Al0.125Ga0.875As0.9375P0.0625/Ga0.6875In0.3125P heterojunction, strained to In0.125Al0.875As (001); ML-HSE06 with spin–orbit coupling (remark: this method failed a lab check); electron barrier from the first layer into the second 0.2 eV
(10-10) Sc2Pb2O7 surface (P6_3/mmc); ML-DFT (r2SCAN); ionization potential 6.5 eV
GaSb(100) covered by Nb3Os; ML-r2SCAN with HSE06 band edges (remark: this method failed a lab check); electron barrier 0.4 eV
β-Ga2O3(-201) covered by Gd3Si5; ML-DFT (r2SCAN); interface energy -3.4 J/m²
P4_12_12 Ti5Si4(001) deposited on Fm-3m MgO(100), coincidence cell 2; ML-r2SCAN+rVV10 with HSE06 band edges (remark: this method failed a lab check); electron barrier 2.7 eV
glassy hafnium titanium yttrium oxide (Ti/(Hf+Ti+Y) = 0.17, Y/(Hf+Ti+Y) = 0.13); ML-r2SCAN with HSE06's shift (remark: a learned potential made the glass; this method failed a lab check); estimated Tauc gap 4.4 eV
Rh(001) on LaScO3(010); ML-r2SCAN+rVV10 with HSE06 band edges; electron barrier 3.4 eV
Cr4GaAuO8 (F-43m); ML-DFT (r2SCAN); mean electron mass 0.7 electron masses
Fe(110) on IrSi(010); ML-r2SCAN+rVV10 (remark: this method failed a lab check); work of separation 4.5 J/m²
Bi2Pt3Hf3Sb (Imm2); ML-DFT (PBEsol); estimated band gap 0.0 eV
InSiP3 (Pnma), C on P's site; ML-hybrid DFT (HSE06) (remark: further charges may be stable); transition level above valence band (0/-1) 0.0 eV
In2RuY3 (Cmmm); ML-DFT (r2SCAN); bulk modulus 75 GPa